Estimates from a network trained on simulations for possibly hypothetical materials (not calculations)

When Sb on the Si site (SbSi) in Ti2Pt2SnSi [Pm] is calculated with ML-HSE (remark: further charges may be stable), the transition level below conduction band (+1/0) is 0.10 eV.

We ran ML-HSE on Fe on the Zn site (FeZn) in Ca2CuZn2P3 [P6_3/mmc] (remark: further charges may be stable) and found that its transition level below conduction band (+1/0) is 0.92 eV.

We ran ML-r2SCAN with HSE06 band edges on C on the N site (CN) in Hf2ON2 [P1] (remark: further charges may be stable) and found that its transition level below conduction band (+1/0) is 2.30 eV.

We ran ML-HSE on Sb on the Sn site (SbSn) in tin telluride (SnTe) [Pnma] (remark: further charges may be stable) and found that its transition level below conduction band (+1/0) is 0.00 eV.